Wherever a method is named below, the value is a machine-learned estimate of what it would give, not a calculation or measurement. Some random noise has been added.

Entry for a single C interstitial in the interfacial region of ZrSi/Si(110) (remark: an idealized interface): estimated r2SCAN segregation energy (energy change on moving the dopant from inside the semiconductor to its most stable interface site) = -2.42 eV.
Density functional theory with estimated r2SCAN puts the segregation energy (energy change on moving the dopant from inside the semiconductor to its most stable interface site) for Sn on a host lattice site at the junction of Bi (arsenic type) and Si(111) (remark: an idealized interface) at -0.65 eV.
Estimated r2SCAN predicts the segregation energy for the Cr (bcc)/Ge(111) heterointerface hosting a single Mn interstitial (remark: an idealized interface) to be -2.6 eV.
Result for one F atom in an interstitial position sitting between the Gd3Si5 (AlB2 type with ordered vacancies) film and the Ge(001) surface (remark: an idealized interface), estimated r2SCAN level, solute segregation energy (energy with the dopant at its preferred interface site less that with it in the semiconductor): -3.0 eV.
In this work, the segregation energy (best interface site versus semiconductor bulk, negative values favour pile-up) for amorphous CaO on Si(001) with a single Pd interstitial at the interface (remark: an idealized interface; a learned potential made the glass) at the estimated r2SCAN level is -0.2 eV.
The estimated r2SCAN result for the best-site segregation energy of interstitial Cr at the buried interface of Os-covered Ge(111) (remark: an idealized interface) is -3.4 eV.
Estimated segregation energy (negative when the best interface site is more stable than a site inside the semiconductor) for an interface between Pt2Ge and Si(111) containing a single O interstitial (remark: an idealized interface) (estimated r2SCAN): -0.6 eV.
Note that the estimated r2SCAN interfacial dopant segregation energy for the W/Si(110) interface with a substitutional Ga atom (remark: an idealized interface) is -0.4 eV.
With exchange and correlation described by estimated r2SCAN, the best-site segregation energy for Sb at a site normally held by Si at the junction of Be5Au and Si(110) (remark: an idealized interface) is -0.9 eV.
[estimated r2SCAN] The energy of segregation (dopant at the optimal interface site minus dopant in the semiconductor) for W at an interstitial site at the junction of Cd and SiGe(110) (remark: an idealized interface) is about -1.17 eV.
Our estimated r2SCAN estimate of the solute segregation energy (energy with the dopant at its preferred interface site less that with it in the semiconductor) for the TiGe2/Si(111) interface with the Sb_Si substitutional defect (remark: an idealized interface) is -0.3 eV.
The estimated r2SCAN prediction for the segregation energy (best interface site versus semiconductor bulk, negative values favour pile-up) of substitutional Sb at the interface that Ge(001) forms with CaGe (remark: an idealized interface) is -1.62 eV.
